Provenance: each value below was estimated by a machine-learned model emulating the named method, and none was calculated or measured. Some random noise has been added.

Entry for Sn at a site normally held by Mo in the first coordination shell of Bi at a site normally held by Mo in 1L MoSe₂: surrogate HSE06 hybrid DFT association energy (energy released on pairing, with all species neutral) = 0.9 eV.
For reference, the surrogate HSE06 hybrid DFT complex binding energy (neutral defects, positive if bound) for the Au-Zn pair (Au_i–Zn_i) in tetragonal STO (I4/mcm, no. 140) is 2.5 eV.
The surrogate HSE06 hybrid DFT result for the binding energy Eb (energy released on pairing) for neutral pair from neutral constituents of a vacancy of La next to Mg on La's site in hexagonal La2O3 (P-3m1) is -0.6 eV.
For Si on O's site next to interstitial Al in ceria (CeO2) (Fm-3m), the pairing energy for neutral pair from neutral constituents (energy cost of separating the pair) at the surrogate HSE06 hybrid DFT level of theory is 1.5 eV.
Modelling a complex of substitutional Br on the O site and substitutional Ni on the Ti site in rutile TiO2 with surrogate HSE06 hybrid DFT, one finds that the binding energy (neutral defects, energy released on pairing) is 3.59 eV.
Density functional theory with surrogate HSE06 hybrid DFT puts the binding energy (positive if they attract) (between neutral defects) for a Cl_i-Zr_i pair in ceria (CeO2) at 2.6 eV.
Q: What is the surrogate HSE06 hybrid DFT binding energy (positive if they attract) (between neutral defects) for a Ni–As defect pair (Ni_{i}–As_{O}) in zinc oxide? A: about 2.39 eV.
Estimated E_b for neutral pair from neutral constituents (positive if bound) for the (Ge_Sc + V_Sc) complex in C-type O3Sc2 (surrogate HSE06 hybrid DFT): 4.02 eV.
The binding energy (positive if they attract) (between neutral defects) obtained with surrogate HSE06 hybrid DFT for a scandium–zinc defect pair (Sc_Zr–Zn_i) in baddeleyite (ZrO2) is 4.7 eV.
